compound & symmetry & functional & result \\
\hline
Li2CoO3 & C2/c & ML-r2SCAN and r2SCAN+rVV10 & static permittivity 15.6 \\
ZrNiGa$_5$ & P4/mmm & ML-DFT-r2SCAN & resistivity at 300 K 21.2 μΩ cm \\